# Output of a DFT surrogate for real and hypothetical materials (not first-principles results)

Formula  Symmetry  Theory  Hyperbolic spectral bandwidth Δ(ħω) [eV]
Sc$_6$Ru$_7$  R-3m  ML-DFT (r2SCAN)  0.000
BaHfRhGa  P4mm  ML-DFT (r2SCAN)  0.000
Au$_4$ZnSi  C2/c  ML-DFT (r2SCAN)  0.000
ScPdP  Pmc21  ML-DFT (r2SCAN)  0.000
Zr$_2$P$_2$TeS  Imm2  ML-DFT (r2SCAN)  0.000
La$_2$Ni$_3$Sn$_2$Au$_{14}$  R3m  ML-DFT (r2SCAN)  0.000
Ta$_2$Ni$_5$Pd  P4/mmm  ML-DFT (r2SCAN)  0.000
Ir$_3$Bi  Pmma  ML-DFT (r2SCAN)  0.000
Mg$_8$Ru  I4/mmm  ML-DFT (r2SCAN)  0.000
Ce$_4$PtS$_3$  Cmmm  ML-DFT (r2SCAN)  0.000
Ca2PSe  I41/amd  ML-r2SCAN+rVV10  0.637
Al2Mo9  C2/m  ML-DFT (r2SCAN)  0.000